Machine-learning estimates, not calculations

## hexagonal La₁₀Si₈O₃ (101̄0)/orthorhombic Pd₇Se₄ (010) stack
ML-estimated r2SCAN+rVV10 results
W_sep: 3.06 J m⁻²

## hexagonal Ti₅Si₃ (0001)/trigonal Co₂AlSi₂ (0001) stack
ML-estimated r2SCAN+rVV10 results
W_sep: 3.6 J m⁻²

## film of Sr (111) on C54-type TiSi₂ (001)
ML-estimated r2SCAN+rVV10 results
remark: this method has passed no lab check, and failed one on pairs that react
W_sep: 1.55 J m⁻²

## cubic YbIn (100)/cubic ScAl₃ (110) stack
ML-estimated r2SCAN+rVV10 results
W_sep: 2.15 J m⁻²

## orthorhombic NiSi (001)/rhombohedral PtCoO₂ (011̄2) stack
ML-estimated r2SCAN+rVV10 results
W_sep: 2.51 J m⁻²

## tetragonal Cu₂ZnSiTe₄ (001)/tetragonal NdOBr (001) stack
ML-estimated r2SCAN+rVV10 results
W_sep: 0.35 J m⁻²

## hexagonal Hf₅Ge₃ (0001)/orthorhombic ZrGe (001) stack
ML-estimated r2SCAN+rVV10 results
W_sep: 3.08 J m⁻²

## film of Ca (111) on RhSi (110)
ML-estimated r2SCAN+rVV10 results
remark: this method has passed no lab check, and failed one on pairs that react
W_sep: 2.56 J m⁻²

## P-6m2 TaN(10-10) on Fmmm Rb2P3(111)
ML-estimated r2SCAN+rVV10 results
remark: this method failed a lab check: work of separation
W_sep: 0.74 J m⁻²

## hexagonal HfB₂ (101̄1)/monoclinic CuAl (112̄) stack
ML-estimated r2SCAN+rVV10 results
W_sep: 3.21 J m⁻²

## orthorhombic BaPd (010)/hexagonal La (0001) stack
ML-estimated r2SCAN+rVV10 results
W_sep: 1.03 J m⁻²

## film of NiAl (110) on rutile-type TiO₂ (101)
ML-estimated r2SCAN+rVV10 results
remark: this method failed a lab check: a work of adhesion's change between two substrates
W_sep: 1.23 J m⁻²

## Pnma Ir2Si(001) on I4/mmm Th2N2Te(102)
ML-estimated r2SCAN+rVV10 results
remark: this method failed a lab check: work of separation
W_sep: 1.81 J m⁻²

## Im-3m Ta(110) on P-1 Mg2V2O7(001)
ML-estimated r2SCAN+rVV10 results
remark: this method failed a lab check: work of separation
W_sep: 2.36 J m⁻²

## cubic ThSe (100)/hexagonal V₂AlC (101̄0) stack
ML-estimated r2SCAN+rVV10 results
W_sep: 1.56 J m⁻²

## rhombohedral RbSmO₂ (101̄1)/hexagonal LaSeF (101̄2) stack
ML-estimated r2SCAN+rVV10 results
W_sep: 0.83 J m⁻²